These calculated values have been blurred a little, so none is exact.

Note that the approximate r2SCAN+rVV10 work of interfacial separation for a NbPd₃ (001)/TiPtGe (100) stack (remark: this method failed a lab check: work of separation) is about 3.48 J m⁻².
Q: What is the approximate HSE06 hybrid DFT valence band discontinuity ΔEv (positive if higher in Si₀.₇₅Ge₀.₂₅) for the Si₀.₇₅Ge₀.₂₅/Si(001) heterointerface (remark: the alloy is an ordered stand-in)? A: about 0.4 eV.
Evaluating the migration energy (Em) for three-dimensional transport for interstitial O (Oᵢ) diffusion in zinc telluride (q=0) with approximate r2SCAN meta-GGA gives about 1.0 eV.
Entry for Mo0.5W0.5S2 on PtTeSe: approximate r2SCAN+rVV10 with HSE06 band edges conduction band discontinuity ΔEc (positive if higher in Mo₀.₅W₀.₅S₂) = 0.5 eV.
Method: approximate r2SCAN meta-GGA; property: energy of the lowest-lying structure found with net charge 0 and pair distance 4.14 Å, referenced to the closest pair; structure: Si at the Al position adjacent to N at the O position in rhombohedral perovskite lanthanum aluminium oxide; value: about 0.29 eV.
Result for F on O's site next to Hf on Zr's site in monoclinic ZrO2 (P21/c), approximate HSE06 hybrid DFT level, (0/+) CTL above the VBM: 5.30 eV.
When P migration by the vacancy mechanism in AlAs (F-43m, zinc-blende, on As's site, paired with a vacancy of As, charge +1) (remark: The lowest form's or the saddle's largest moves, in the smaller cell and then in HSE06, add up to over 0.8 Å, so HSE06's value is less sure) is treated with approximate HSE06 hybrid DFT, the migration energy (Em) for three-dimensional transport is about 2.73 eV.
In this work, the association energy (> 0 is attractive) for (Si_In–Vac_In)²⁻ formed from Si_In⁺ + Vac_In³⁻ for Si on In's site next to a vacancy of In in bixbyite In2O3 (Ia-3) at the approximate PBE0 level is about 2.09 eV.
Within approximate r2SCAN (Ansatz, on a learned potential's structure, mesh ang: 24), the ΔE_seg per defect for the Cl-doped Ir Σ5(210) grain boundary (substitution at the loose site) comes to -2.47 eV.
Within the approximate HSE06 hybrid DFT approximation, the metastable (2-/-) CTL below the CBM for C on As's site next to a vacancy of As in zinc-blende AlAs (F-43m) takes the value about 0.43 eV.
